## (0 0 1) Lu2SrSe4 surface [Pnma, #62], from the bulk band edges
ML-HSE06 hybrid DFT results
ionisation energy: 5.86 eV

## KCu4(PO4)3 [P-1], (101) surface, from the bulk band edges
ML-r2SCAN+U results
ionisation energy: 6.47 eV